Properties predicted by machine learning for materials that may not exist (not first-principles results):

We ran ML-r2SCAN and PBEsol+U on Na2MnGeS4 [Pmn2_1] and found that its largest longitudinal d is 15.2 pC/N.

We ran ML-r2SCAN meta-GGA on MgP2 [Pna2_1] and found that its largest longitudinal d is 2.0 pC/N.

We ran ML-r2SCAN meta-GGA on Y4Al4S11 [P1] and found that its largest longitudinal d is 8.6 pC/N.

We ran ML-r2SCAN+rVV10 and r2SCAN on Ge4Se3Te [Pm] and found that its largest longitudinal d is 32.6 pC/N.

We ran ML-r2SCAN meta-GGA on BaAl2SiO3N2 [P212121] and found that its largest longitudinal d is 0.9 pC/N.

We ran ML-r2SCAN meta-GGA on CaSnAs2 [I-42d] and found that its largest longitudinal d is 40.1 pC/N.

We ran ML-r2SCAN+rVV10 and r2SCAN on CsBa2US5 [P1] and found that its largest longitudinal d is 7.7 pC/N.

We ran ML-r2SCAN meta-GGA on Al10Si2O19 [Pm] and found that its largest longitudinal d is 3.3 pC/N.